Surrogate-model predictions

monoclinic HfTe₃(001) covered by η′-Cu₆Sn₅(001) by estimated r2SCAN+rVV10 => work of separation 0.8 J/m²
bcc W(110) covered by tetragonal Pt₃Ge(211) by estimated r2SCAN+rVV10 => work of separation 4.9 J/m²